Estimates, from a fitted model

compound | ML-estimated maximum zone-centre phonon frequency [cm⁻¹]
Co(HS)2 = 2505
GaAs0.82Bi0.18 = 268
YbH3 = 1538
KSeGeN = 893
Ti2Si = 426
Cs2YAgF6 (space group Fm-3m) = 482
CuIrO3 = 674
CaO6RuSr2 = 744
NbGeS = 363
CaHgBiF7 = 484
Li3YSb2 = 336
Ir0.1Cr0.9O2 = 744
Pr2ScNbNi3O10 = 756
SrLi2SnSe4 = 339
Dy4PtZn = 180
MnPtO2 = 654
V0.05Ta0.95Nb0.05S2 = 421
ScCa0.06Nb0.94O4 = 837
Al4Ge3 = 347
LaFeSe3 = 244
cupric selenate = 937
Ba2Fe0.24Ni0.76TeO6 = 750
Sr2CaSO6 = 1011
Cd2KClO6 = 1030